* Mg(ClO3)2 (space group P21, No. 4), at 300 K: ML-r2SCAN meta-GGA median group velocity of heat-carrying phonons 2.58 km/s
* Mg2InPN4 (space group Pmn21, No. 31): ML-HSE06 hybrid DFT volume 11.8 Å³ per atom